ML-DFT (r2SCAN) gives the zirconium manganese carbide Zr3MnC4 (P21, monoclinic) a resistivity at 300 K of 92 μΩ cm.
ML-DFT (r2SCAN) gives Ta2CrMnC3 (Cm) a resistivity at 300 K of 64 μΩ cm.
ML-PBEsol + SOC gives intermetallic Y4Ni3Sn4 (R3, rhombohedral) a resistivity at 300 K of 77 μΩ cm.
ML-DFT (r2SCAN) predicts that intermetallic Rh3Ir2Ta (P-62m, hexagonal) has a resistivity at 300 K of 23.3 μΩ cm.
ML-DFT (r2SCAN) predicts that KIn2 (Imma) has a resistivity at 300 K of 36.7 μΩ cm.
ML-DFT (r2SCAN) gives intermetallic Ti4MnCu3 (P4/mmm, tetragonal) a resistivity at 300 K of 41.0 μΩ cm.
ML-DFT (r2SCAN) predicts that Ti8Ga6Ge6PtAu (Cm) has a resistivity at 300 K of 66 μΩ cm.
ML-DFT (PBEsol) predicts that FeRh3In4 (Im-3m) has a resistivity at 300 K of 13.5 μΩ cm.
ML-DFT (r2SCAN) predicts that intermetallic MgRh4Sn2 (R-3m, rhombohedral) has a resistivity at 300 K of 6.4 μΩ cm.
ML-DFT (PBEsol) predicts that intermetallic FePt3 (Pmmm, orthorhombic) has a resistivity at 300 K of 10.1 μΩ cm.
ML-DFT (r2SCAN) predicts that PuV2Co2Si4Mo2 (Imma) has a resistivity at 300 K of 95 μΩ cm.
ML-DFT (r2SCAN) predicts that the sodium strontium gold antimonide NaSrAu2Sb2 (P-3m1, trigonal) has a resistivity at 300 K of 41.5 μΩ cm.